Within ML-DFT-r2SCAN, Zr0.72W0.06B0.22 amorphous alloy (remark: a learned potential made the glass) is found to have a formation energy of -0.09 eV atom⁻¹.
amorphous Ga44Si7Te49 was studied in ML-r²SCAN+rVV10 (remark: a learned potential made the glass), where its formation energy equals -0.23 eV atom⁻¹.
amorphous Si67Zr17B16 oxide was studied in ML-r²SCAN+rVV10 (remark: a learned potential made the glass), where its formation energy equals -3.00 eV atom⁻¹.
Within ML-r²SCAN+rVV10, amorphous Si91Al9 oxynitride with 45% N (remark: a learned potential made the glass) is found to have a formation energy of -2.02 eV atom⁻¹.
a-Ge0.24Te0.49S0.27 was studied in ML-r²SCAN+rVV10 (remark: a learned potential made the glass), where its formation energy equals -0.07 eV atom⁻¹.
Fe0.65Sc0.09B0.26 amorphous alloy was studied in ML-DFT-r2SCAN (remark: a learned potential made the glass), where its formation energy equals -0.05 eV atom⁻¹.
amorphous Cu68Ta32 oxide was studied in ML-r²SCAN+rVV10 (remark: a learned potential made the glass), where its formation energy equals -2.02 eV atom⁻¹.
amorphous Ge32Si20S48 was studied in ML-r²SCAN+rVV10 (remark: a learned potential made the glass), where its formation energy equals -0.32 eV atom⁻¹.
amorphous S69W31 oxynitride with 39% N was studied in ML-r²SCAN+rVV10 (remark: a learned potential made the glass), where its formation energy equals -1.34 eV atom⁻¹.
a-Ta0.6Bi0.4O2.1 was studied in ML-r²SCAN+rVV10 (remark: a learned potential made the glass), where its formation energy equals -2.50 eV atom⁻¹.
a-Ga0.13Ge0.28Te0.04Se0.55 was studied in ML-r²SCAN+rVV10 (remark: a learned potential made the glass), where its formation energy equals -0.30 eV atom⁻¹.
Co0.48Zr0.2Hf0.19Cr0.13 amorphous alloy was studied in ML-DFT-r2SCAN (remark: a learned potential made the glass), where its formation energy equals 0.00 eV atom⁻¹.
Within ML-r²SCAN+rVV10, a-Si0.6W0.23Ba0.17O2.06 (remark: a learned potential made the glass) is found to have a formation energy of -2.83 eV atom⁻¹.
Within ML-r²SCAN+rVV10, amorphous Mo27Zr56Si17 at 2.326 g/cm³ (remark: a learned potential made the glass) is found to have a formation energy of -0.09 eV atom⁻¹.
a-Ge0.1Sb0.27Se0.52S0.11 was studied in ML-r²SCAN+rVV10 (remark: a learned potential made the glass), where its formation energy equals -0.19 eV atom⁻¹.
Within ML-DFT-r2SCAN, Ni0.68W0.19Si0.13 amorphous alloy (remark: a learned potential made the glass) is found to have a formation energy of -0.06 eV atom⁻¹.
a-B0.81Si0.14Mg0.05O1.545 was studied in ML-r²SCAN+rVV10 (remark: a learned potential made the glass), where its formation energy equals -2.62 eV atom⁻¹.
Within ML-r²SCAN+rVV10, a-Ge0.06Te0.94 (remark: a learned potential made the glass) is found to have a formation energy of 0.12 eV atom⁻¹.
glassy Zn<sub>0.43</sub>Si<sub>0.31</sub>Sn<sub>0.26</sub>O<sub>x</sub> was studied in ML-r²SCAN+rVV10 (remark: a learned potential made the glass), where its formation energy equals -2.11 eV atom⁻¹.
Within ML-r²SCAN+rVV10, a-SiAlOxNy (Si:Al = 84:16, O:N = 79:21) (remark: a learned potential made the glass) is found to have a formation energy of -2.51 eV atom⁻¹.
a-Ga0.96Mg0.04O1.48 was studied in ML-r²SCAN+rVV10 (remark: a learned potential made the glass), where its formation energy equals -2.04 eV atom⁻¹.
amorphous Zr75Hf16Ta9 oxide was studied in ML-r²SCAN+rVV10 (remark: a learned potential made the glass), where its formation energy equals -3.62 eV atom⁻¹.
a-Si0.19C0.65O0.03H0.13 (density 2.405 g/cm³) was studied in ML-r²SCAN+rVV10 (remark: a learned potential made the glass), where its formation energy equals 0.24 eV atom⁻¹.
Within ML-r²SCAN+rVV10, amorphous Si53B32Sr8Al7 oxynitride with 19% N (remark: a learned potential made the glass) is found to have a formation energy of -2.49 eV atom⁻¹.
a-Ga0.2Al0.14Se0.66 was studied in ML-r²SCAN+rVV10 (remark: a learned potential made the glass), where its formation energy equals -0.53 eV atom⁻¹.
a-AlSiOxNy (Al:Si = 58:42, O:N = 57:43) was studied in ML-r²SCAN+rVV10 (remark: a learned potential made the glass), where its formation energy equals -2.23 eV atom⁻¹.
Within ML-r²SCAN+rVV10, amorphous Hf65Sr21Al14 oxynitride with 50% N (remark: a learned potential made the glass) is found to have a formation energy of -2.55 eV atom⁻¹.
Within ML-r²SCAN+rVV10, amorphous As47Ge14Sb17Se22 (remark: a learned potential made the glass) is found to have a formation energy of 0.03 eV atom⁻¹.
Within ML-r²SCAN+rVV10, amorphous Si69Zr31 oxynitride with 38% N (remark: a learned potential made the glass) is found to have a formation energy of -2.36 eV atom⁻¹.
a-Ta0.66Bi0.28Ti0.06O2.19 was studied in ML-r²SCAN+rVV10 (remark: a learned potential made the glass), where its formation energy equals -2.69 eV atom⁻¹.
Within ML-r²SCAN+rVV10, a-Ge0.13Sb0.11Te0.71Se0.05 (remark: a learned potential made the glass) is found to have a formation energy of 0.05 eV atom⁻¹.
a-Mg0.4B0.39Al0.21O1.3 was studied in ML-r²SCAN+rVV10 (remark: a learned potential made the glass), where its formation energy equals -2.88 eV atom⁻¹.